Surrogate-model predictions

Hf-site Re neighboring a Hf vacancy defect (Re_{Hf}–Vac_{Hf}) in baddeleyite-type hafnium oxide was studied in surrogate HSE06, where its Eb ((Re_{Hf}-Vac_{Hf})[−] from Re_{Hf}[3+] + Vac_{Hf}[4−], energy released on pairing) equals 3.49 eV.